Predictions of a model fitted to DFT for materials that may not exist (not first-principles results):

When NaSr7Hf11Nb9Ga4N32 (P4mm) is calculated with ML-r²SCAN, the net magnetization is 0.000 μ_B/atom.
We ran ML-GW (G0W0 from r²SCAN) on CuTi6O13 (P-1) and found that its estimated SOC-corrected minimum direct gap is 2.79 eV.